Estimates for ideal, clean interfaces

At the estimated r2SCAN+rVV10 level, a film of FeAl3Si2 (110) on TiAl (110) shows a work of separation of 3.15 J/m².

According to estimated r2SCAN+rVV10, a film of Pt (110) on NaInSe2 (01-12) (remark: this method failed a lab check: work of separation) has a work of separation of 2.16 J/m².